ML-DFT (r2SCAN) gives Ba8Si4As9Ru3Pt16 in P-4m2 a L* (CIELAB colour) of 73.4.

ML-r2SCAN+rVV10 predicts that Fr3NaAg4SeS3 in P-1, triclinic has a 44 component of the elastic stiffness tensor in Voigt notation of 10.4 GPa.

ML-DFT (r2SCAN) predicts that intermetallic Zr2CuTi in P4mm, tetragonal has an inverse volume compressibility of 109 GPa.

ML-r2SCAN+rVV10 predicts that C5H4CaN3O in Pnma, orthorhombic has a 33 component of the elastic stiffness tensor in Voigt notation of 43 GPa.

ML-DFT (r2SCAN) gives ScNiPd2 in P4/mmm an ε_2 at 1 eV excluding the intraband (Drude) term of 15.9.

ML-r2SCAN+rVV10 predicts that MnFe2TeSe3 in P1, triclinic (300 K) has an anharmonic linewidth/frequency (heat-capacity-weighted, %) of 1.32.

ML-r2SCAN+rVV10 gives CdAsP in P3m1, trigonal a vib. free energy (298 K) of -32 meV per atom.

ML-DFT (PBEsol) gives V4AlSiC2 in P-6m2 an elastic modulus (E) of 336 GPa.

ML-r2SCAN with spin–orbit coupling predicts that iridium indium hydride (IrInH6) in C2, monoclinic has a spin splitting ΔE_VB of 41.67 meV.

ML-DFT (r2SCAN) predicts that cesium gold selenide (CsAuSe3) in C2/c, monoclinic has a bandgap (r2SCAN, SOC not included) of 1.33 eV.

ML-DFT (r2SCAN) gives plutonium chromium lead oxide (PuCrPbO6) in P-31c, trigonal an in-plane (ab) electron effective mass of 8.8 m₀.

ML-DFT (r2SCAN) gives Ag2TiAs2O6 in C2/m a universal elastic anisotropy index of 13.1.

ML-r2SCAN with spin–orbit coupling gives rubidium aluminum fluoride (Rb3AlF6) in P-1, triclinic a spin splitting ΔE_VB of 0.00 meV.

ML-r2SCAN with HSE06 band edges gives V_{Ga} in nickel gallium oxide (Ni4Ga2O7) in P21/c, monoclinic (optimal growth conditions for forming the defect) (remark: further charges may be stable) a defect formation energy at the valence band maximum (q = +2) of 3.04 eV.

ML-r2SCAN+rVV10 predicts that Na8RhV4Mn3H24 in Pm-3m, cubic has a N(E_F) of 0.126 per eV per atom.

ML-r2SCAN+rVV10 gives Zr3Ti3Te19Pd6S6 in P1, triclinic a product of bulk resistivity and mean free path (ρ_0λ) along the optimal axis of 36.8 ×10⁻¹⁶ Ω m².